# Estimates from a network trained on simulations for real and hypothetical materials

With ML-r2SCAN+U, we obtain for double perovskite Ba2CeIrO6 in Fm-3m, #225 (at T = 300 K) a median lifetime (heat carriers) of 4.2 ps. Calculations on Mg2ZnS3 in Cc, #9 (at T = 300 K) with ML-r2SCAN+rVV10 yield a median lifetime (heat carriers) of 43 ps. With ML-r2SCAN, we obtain for Tm2GeO5 in C2/c (at 300 K) a median lifetime (heat carriers) of 12.2 ps. Calculations on MgTaZnC2N6 in P1, #1 (at T = 300 K) with ML-r2SCAN yield a median lifetime (heat carriers) of 11.9 ps. Calculations on Cd5SiTeS6 in P-1 (at 300 K) with ML-r2SCAN+rVV10 yield a median lifetime (heat carriers) of 37.3 ps. With ML-r2SCAN, we obtain for Sc17GaMo3O36 in P1 (at 300 K) a median lifetime (heat carriers) of 6.6 ps. With ML-r2SCAN+rVV10, we obtain for MgZnHgSe2S2 in C2/c, #15 (at T = 300 K) a median lifetime (heat carriers) of 7.8 ps. With ML-r2SCAN, we obtain for Ba9BeZn2As3P5 in Pc (at 300 K) a median lifetime (heat carriers) of 12.9 ps. With ML-r2SCAN+rVV10, we obtain for Mg2CaTe3 in Cc (at 300 K) a median lifetime (heat carriers) of 22.0 ps. With ML-r2SCAN+U, we obtain for SrZn2MnF8 in I-4 (at 300 K) a median lifetime (heat carriers) of 1.53 ps. Calculations on BaTa2F6 in C2/m, #12 (at T = 300 K) with ML-r2SCAN+U yield a median lifetime (heat carriers) of 8.3 ps. With ML-r2SCAN, we obtain for Sm2W2O7 in Fd-3m, #227 (at T = 300 K) a median lifetime (heat carriers) of 10.1 ps. With ML-r2SCAN, we obtain for ZnPbTeO6 in P4_2nm, #102 (at T = 300 K) a median lifetime (heat carriers) of 13.5 ps. With ML-r2SCAN, we obtain for Pb2(BO3)I in P321 (at 300 K) a median lifetime (heat carriers) of 7.2 ps. Calculations on Cu7Sn3Sb3P12S3 in P-1, #2 (at T = 300 K) with ML-r2SCAN yield a median lifetime (heat carriers) of 29.6 ps. With ML-r2SCAN, we obtain for Ca9Ge5 in P63/m (at 300 K) a median lifetime (heat carriers) of 6.7 ps. Calculations on sodium cobalt oxide in C2/m, #12 (at T = 300 K) with ML-r2SCAN yield a median lifetime (heat carriers) of 7.7 ps. With ML-r2SCAN, we obtain for FrP2IO8 in P2_1, #4 (at T = 300 K) a median lifetime (heat carriers) of 4.4 ps. Calculations on Ca3Al2Ge3O12 garnet (at T = 300 K) with ML-r2SCAN yield a median lifetime (heat carriers) of 13.5 ps. Calculations on MnSn2F8 in C2/m, #12 (at T = 300 K) with ML-r2SCAN+U yield a median lifetime (heat carriers) of 2.92 ps. With ML-r2SCAN, we obtain for CaPdRhO6 in P312 (at 300 K) a median lifetime (heat carriers) of 8.3 ps. With ML-r2SCAN+rVV10, we obtain for Ba2GeS4 in P-1, #2 (at T = 300 K) a median lifetime (heat carriers) of 6.1 ps. With ML-r2SCAN, we obtain for C2H6AlF4N5 in Fdd2, #43 (at T = 300 K) a median lifetime (heat carriers) of 2.65 ps. Calculations on Ca2Cr3O8 in P-1, #2 (at T = 300 K) with ML-r2SCAN+U yield a median lifetime (heat carriers) of 9.3 ps. With ML-r2SCAN, we obtain for GeHCl in P4/nmm (at 300 K) a median lifetime (heat carriers) of 2.39 ps. Calculations on Ag2HgSnTeS3 in Cm (at 300 K) with ML-r2SCAN yield a median lifetime (heat carriers) of 3.36 ps. With ML-r2SCAN+U, we obtain for Ba3Mn2TiO9 in R-3m, #166 (at T = 300 K) a median lifetime (heat carriers) of 14.2 ps. Calculations on In3AlSb4 in P-43m, #215 (at T = 300 K) with ML-r2SCAN+rVV10 yield a median lifetime (heat carriers) of 134 ps. With ML-r2SCAN, we obtain for CaYF5 in P2_1/c, #14 (at T = 300 K) a median lifetime (heat carriers) of 2.48 ps. Calculations on Sr3Ge2Sb4 in P2_1/c, #14 (at T = 300 K) with ML-r2SCAN+rVV10 yield a median lifetime (heat carriers) of 17.7 ps. Calculations on BeHgSi2P4 in P-1, #2 (at T = 300 K) with ML-r2SCAN yield a median lifetime (heat carriers) of 74 ps. With ML-r2SCAN, we obtain for Mg6HfO8 in Pma2, #28 (at T = 300 K) a median lifetime (heat carriers) of 9.8 ps.